Surrogate-model predictions (not calculations)

| compound | method | remark | result |
|---|---|---|---|
| BaTiO3/CaSnxGe1−xO3 (x = 0.75) interface, (001) orientation, at the in-plane lattice constant of Ba0.5Pb0.5GeO3 | an ML model of a dielectric-dependent hybrid + spin-orbit coupling | this method failed a lab check | band offset VBM(BaTiO3) − VBM(CaSn0.75Ge0.25O3) 0.96 eV |
| β-Al1.5In0.5O3/β-Ga2O3 on β-Al0.25Ga1.75O3(001) | an ML model of a dielectric-dependent hybrid + spin-orbit coupling | this method failed a lab check | band offset VBM(β-Al1.5In0.5O3) − VBM(β-Ga2O3) -0.24 eV |
| BaxPb1−xTiO3 (x = 0.5)/KTaxNb1−xO3 (x = 0.5) interface, (001) orientation, at the in-plane lattice constant of NdScO3 | an ML model of a dielectric-dependent hybrid + spin-orbit coupling | this method failed a lab check | band offset VBM(Ba0.5Pb0.5TiO3) − VBM(KTa0.5Nb0.5O3) 0.74 eV |
| PbHfO3/K0.5Ag0.5Ta0.75Sb0.25O3 interface, (001) orientation, at the in-plane lattice constant of BiSc0.25In0.75O3 | an ML model of a dielectric-dependent hybrid + spin-orbit coupling | this method failed a lab check | band offset VBM(PbHfO3) − VBM(K0.5Ag0.5Ta0.75Sb0.25O3) 0.76 eV |
| SrZrO3/BaxSr1−xTiO3 (x = 0.5) interface, (001) orientation, at the in-plane lattice constant of LaGaO3 | an ML model of a dielectric-dependent hybrid + spin-orbit coupling | this method failed a lab check | band offset VBM(SrZrO3) − VBM(Ba0.5Sr0.5TiO3) -0.77 eV |
| LaGa0.75Sc0.25O3/LaScO3 on KTaO3(001) | an ML model of a dielectric-dependent hybrid + spin-orbit coupling | this method failed a lab check | band offset VBM(LaGa0.75Sc0.25O3) − VBM(LaScO3) -0.03 eV |
| Y0.5Bi0.5ScO3/SrSnO3 on K0.5Na0.5TaO3(001) | an ML model of a dielectric-dependent hybrid + spin-orbit coupling | this method failed a lab check | band offset VBM(Y0.5Bi0.5ScO3) − VBM(SrSnO3) 1.75 eV |
| CaZr0.75Hf0.25O3/NaNb0.75Sb0.25O3 on NdLuO3(001) | an ML model of a dielectric-dependent hybrid + spin-orbit coupling | this method failed a lab check | band offset VBM(CaZr0.75Hf0.25O3) − VBM(NaNb0.75Sb0.25O3) -0.48 eV |
| BaTiO3/PbSnO3 interface, (001) orientation, at the in-plane lattice constant of LaAl0.5Y0.5O3 | an ML model of a dielectric-dependent hybrid + spin-orbit coupling | this method failed a lab check | band offset VBM(BaTiO3) − VBM(PbSnO3) -0.21 eV |
| PbSnO3/BaxPb1−xHfO3 (x = 0.5) interface, (001) orientation, at the in-plane lattice constant of PbZr0.75Sn0.25O3 | an ML model of a dielectric-dependent hybrid + spin-orbit coupling | this method failed a lab check | band offset VBM(PbSnO3) − VBM(Ba0.5Pb0.5HfO3) 0.04 eV |
| PbHfxGe1−xO3 (x = 0.75)/PbZrO3 interface, (001) orientation, at the in-plane lattice constant of PbSnO3 | an ML model of a dielectric-dependent hybrid + spin-orbit coupling | this method failed a lab check | band offset VBM(PbHf0.75Ge0.25O3) − VBM(PbZrO3) -0.08 eV |
| PbTiO3/CaHfxSn1−xO3 (x = 0.25) interface, (001) orientation, at the in-plane lattice constant of CaZrO3 | an ML model of a dielectric-dependent hybrid + spin-orbit coupling | this method failed a lab check | band offset VBM(PbTiO3) − VBM(CaHf0.25Sn0.75O3) 1.84 eV |
| KNbO3/KxNa1−xSbO3 (x = 0.5) interface, (001) orientation, at the in-plane lattice constant of KNbO3 | an ML model of a dielectric-dependent hybrid + spin-orbit coupling | this method failed a lab check | band offset VBM(KNbO3) − VBM(K0.5Na0.5SbO3) 0.44 eV |
| BaxSr1−xZrO3 (x = 0.5)/LaxY1−xLuO3 (x = 0.5) interface, (001) orientation, at the in-plane lattice constant of SrTiO3 | an ML model of a dielectric-dependent hybrid + spin-orbit coupling | this method failed a lab check | band offset VBM(Ba0.5Sr0.5ZrO3) − VBM(La0.5Y0.5LuO3) -0.98 eV |
| KNbO3/KTaxNb1−xO3 (x = 0.5) interface, (001) orientation, at the in-plane lattice constant of Na0.5Ag0.5SbO3 | an ML model of a dielectric-dependent hybrid + spin-orbit coupling | this method failed a lab check | band offset VBM(KNbO3) − VBM(KTa0.5Nb0.5O3) 0.11 eV |
| LaSc0.5In0.5O3/Ba0.5Pb0.5ZrO3 on SrTiO3(001) | an ML model of a dielectric-dependent hybrid + spin-orbit coupling | this method failed a lab check | band offset VBM(LaSc0.5In0.5O3) − VBM(Ba0.5Pb0.5ZrO3) -0.65 eV |
| Y0.5Bi0.5Al0.25In0.75O3/KTaO3 interface, (001) orientation, at the in-plane lattice constant of CaZr0.75Ti0.25O3 | an ML model of a dielectric-dependent hybrid + spin-orbit coupling | this method failed a lab check | band offset VBM(Y0.5Bi0.5Al0.25In0.75O3) − VBM(KTaO3) 0.96 eV |
| β-Al0.75In0.5Ga0.75O3/β-Al1.25In0.25Ga0.5O3 interface, (001) orientation, at the in-plane lattice constant of β-Al0.5In0.5GaO3 | an ML model of a dielectric-dependent hybrid + spin-orbit coupling | this method failed a lab check | band offset VBM(β-Al0.75In0.5Ga0.75O3) − VBM(β-Al1.25In0.25Ga0.5O3) 0.25 eV |
| YAlO3/NaNbO3 on NdGaO3(001) | an ML model of a dielectric-dependent hybrid + spin-orbit coupling | this method failed a lab check | band offset VBM(YAlO3) − VBM(NaNbO3) -0.11 eV |
| SrxPb1−xSnO3 (x = 0.5)/PbTiO3 interface, (001) orientation, at the in-plane lattice constant of BiScO3 | an ML model of a dielectric-dependent hybrid + spin-orbit coupling | this method failed a lab check | band offset VBM(Sr0.5Pb0.5SnO3) − VBM(PbTiO3) -0.58 eV |
| β-(AlxGa1−x)2O3 (x = 0.625)/β-(AlxGa1−x)2O3 (x = 0.75) interface, (001) orientation, at the in-plane lattice constant of β-Ga2O3 | an ML model of a dielectric-dependent hybrid + spin-orbit coupling | this method failed a lab check | band offset VBM(β-Al1.25Ga0.75O3) − VBM(β-Al1.5Ga0.5O3) 0.09 eV |
| SrHfxTi1−xO3 (x = 0.75)/BaxSr1−xZrO3 (x = 0.5) interface, (001) orientation, at the in-plane lattice constant of PrScO3 | an ML model of a dielectric-dependent hybrid + spin-orbit coupling | this method failed a lab check | band offset VBM(SrHf0.75Ti0.25O3) − VBM(Ba0.5Sr0.5ZrO3) 0.20 eV |
| β-Al0.25In0.25Ga1.5O3/β-Al1.5In0.25Ga0.25O3 interface, (−201) orientation, at the in-plane lattice constant of β-Al0.5In0.25Ga1.25O3 | an ML model of a dielectric-dependent hybrid + spin-orbit coupling | this method failed a lab check | band offset VBM(β-Al0.25In0.25Ga1.5O3) − VBM(β-Al1.5In0.25Ga0.25O3) 0.32 eV |
| PbSn0.25Ti0.75O3/LaAl0.25Sc0.75O3 on KTaO3(001) | an ML model of a dielectric-dependent hybrid + spin-orbit coupling | this method failed a lab check | band offset VBM(PbSn0.25Ti0.75O3) − VBM(LaAl0.25Sc0.75O3) 0.89 eV |
| CaSnxTi1−xO3 (x = 0.5)/LaxBi1−xLuO3 (x = 0.5) interface, (001) orientation, at the in-plane lattice constant of PbHfO3 | an ML model of a dielectric-dependent hybrid + spin-orbit coupling | this method failed a lab check | band offset VBM(CaSn0.5Ti0.5O3) − VBM(La0.5Bi0.5LuO3) -1.19 eV |
| LaAlxLu1−xO3 (x = 0.25)/PbTiO3 interface, (001) orientation, at the in-plane lattice constant of SrTiO3 | an ML model of a dielectric-dependent hybrid + spin-orbit coupling | this method failed a lab check | band offset VBM(LaAl0.25Lu0.75O3) − VBM(PbTiO3) -0.62 eV |
| YScO3/KTaxNb1−xO3 (x = 0.75) interface, (001) orientation, at the in-plane lattice constant of Sr0.5Pb0.5SnO3 | an ML model of a dielectric-dependent hybrid + spin-orbit coupling | this method failed a lab check | band offset VBM(YScO3) − VBM(KTa0.75Nb0.25O3) -0.13 eV |
| β-Al0.25In0.25Ga1.5O3/β-Al1.25In0.5Ga0.25O3 interface, (010) orientation, at the in-plane lattice constant of β-Ga2O3 | an ML model of a dielectric-dependent hybrid + spin-orbit coupling | this method failed a lab check | band offset VBM(β-Al0.25In0.25Ga1.5O3) − VBM(β-Al1.25In0.5Ga0.25O3) 0.16 eV |
| Ba0.5Pb0.5Zr0.25Hf0.75O3/BiScO3 interface, (001) orientation, at the in-plane lattice constant of PrScO3 | an ML model of a dielectric-dependent hybrid + spin-orbit coupling | this method failed a lab check | band offset VBM(Ba0.5Pb0.5Zr0.25Hf0.75O3) − VBM(BiScO3) -0.28 eV |
| NaNbO3/KTaO3 on CaZr0.75Ti0.25O3(001) | an ML model of a dielectric-dependent hybrid + spin-orbit coupling | this method failed a lab check | band offset VBM(NaNbO3) − VBM(KTaO3) 0.19 eV |
| SrZrxSn1−xO3 (x = 0.5)/KTaxSb1−xO3 (x = 0.5) interface, (001) orientation, at the in-plane lattice constant of NdScO3 | an ML model of a dielectric-dependent hybrid + spin-orbit coupling | this method failed a lab check | band offset VBM(SrZr0.5Sn0.5O3) − VBM(KTa0.5Sb0.5O3) -0.21 eV |
| KNbxSb1−xO3 (x = 0.75)/KNbO3 interface, (001) orientation, at the in-plane lattice constant of SrTiO3 | an ML model of a dielectric-dependent hybrid + spin-orbit coupling | this method failed a lab check | band offset VBM(KNb0.75Sb0.25O3) − VBM(KNbO3) -0.26 eV |